Machine-learning estimates, not calculations

hafnium oxide [Pca2_1, No. 29], Si incorporated on the Hf sublattice neighboring Sc incorporated on the Hf sublattice (Si_{Hf}–Sc_{Hf}) by estimated HSE06 (remark: shallow levels aren't counted) -> transition level above valence band (-2/-3) 5.23 eV